ML-PBEsol gives the (111) surface of B1 Rh6 Si1 Y2 in No. 225 a vacuum work function of 4.43 eV.

ML-RPBE gives the (100) surface of La3 Ni4 Si1 in No. 4 a DFT (RPBE) adsorption energy for O* of -2.15 eV.

ML-r²SCAN gives B3 Li1 O5 in No. 4 an ion-clamped dielectric constant of 2.58.

ML-r2SCAN+rVV10 with HSE06 band edges predicts that the point defect O_Cl in Cl1 In1 S4 Sb2 in No. 12 (in the growth limit that most favours this defect) (remark: further charges may be stable) has a formation energy (EF = Eg/2) of 0.89 eV.

ML-r2SCAN+rVV10 predicts that Bi1 C2 Zr3 in No. 194 has a predicted bandgap of 0.00 eV.

ML-r2SCAN+U gives Dy2ScAlO6 in Pm (remark: without LO-TO splitting) a maximum zone-center phonon frequency (no LO-TO splitting) of 699 cm-1.

ML-r²SCAN predicts that Ce2 Cr5 Mo2 Nb1 in No. 65 has a predicted bandgap of 0.00 eV.

ML-r2SCAN+U gives La1 Mn1 O7 Os1 Th1 in No. 44 a mh of 4.2 m_e.

an ML model of the study of adsorption in HSE06 (starting from r2SCAN's structures) predicts that the (102) surface of Mo3GaPd5 in Pnma has an E_ads of OH (HSE06) of -1.04 eV.

ML-r2SCANh predicts that Sr2Y2Se5 in Pbam has a low-frequency dielectric constant of 13.5.

ML-r2SCAN+rVV10 with HSE06 band edges predicts that FeF2 (001)/AlGaAs2 (112) [zincblende (110)] has a valence band offset (FeF2 relative to AlGaAs2) of -0.95 eV.

ML-r²SCAN predicts that Cr1 Na1 O8 S2 in No. 12 has a me* of 10.4 m_e.